Machine-learning estimates, not calculations

Within surrogate HSE06, the W-Ca pair (WIn–CaIn) in c-In<sub>2</sub>O<sub>3</sub> is found to have a complex binding energy (neutral defects, positive if bound) of 3.34 eV.

The Cl-La pair (Cl<sub>i</sub>–La<sub>Zr</sub>) in monoclinic ZrO<sub>2</sub> (space group P2<sub>1</sub>/c) was studied in ML-HSE06, where its complex binding energy (neutral defects, positive if bound) equals 2.37 eV.